# A fitted model's guesses for possibly hypothetical materials

solid solution of boron in aluminum at a temperature of 700 K by ML-DFT-r2SCAN -> grain boundary segregation free energy -0.78 eV
solid solution of hydrogen in ruthenium at a temperature of 750 K by ML-DFT-r2SCAN -> grain boundary segregation free energy -0.49 eV
solid solution of sodium in molybdenum at a temperature of 400 K by ML-DFT-r2SCAN -> grain boundary segregation free energy -1.24 eV
solid solution of manganese in titanium at a temperature of 600 K by ML-DFT-r2SCAN -> grain boundary segregation free energy -0.17 eV
solid solution of rhenium in molybdenum at a temperature of 800 K by ML-DFT-r2SCAN -> grain boundary segregation free energy -0.28 eV
solid solution of fluorine in nickel at a temperature of 750 K by ML-DFT-r2SCAN -> grain boundary segregation free energy -1.43 eV
B in Ta at 850 K by ML-DFT-r2SCAN -> grain boundary segregation free energy -2.55 eV
solid solution of magnesium in silver at a temperature of 650 K by ML-DFT-r2SCAN -> grain boundary segregation free energy -0.13 eV